Estimates, from a fitted model

compound | ML-estimated formation enthalpy [eV atom⁻¹]
Nb₂S₅: -0.98
Ba3W2N6: -0.95
Rb₃Zr₃Mn₂O₁₂: -2.82
Al₄N: -0.37
Si₅S(PS₄)₆: -0.52
Cs₃RbLuCl₇: -2.45
Mg₂Cd₂OF₆: -2.92
Eu₃IO₄: -3.14
SP4: -0.14
In₇Ag₃: -0.06
ClF5: -0.71
Ba₀.₇₅Sr₃.₂₅PdO₆: -2.50
CsCa₄Ga₆H₂₇: -0.22
NbCl (niobium monochloride): -0.90
TiSn: -0.43
NaP5: -0.21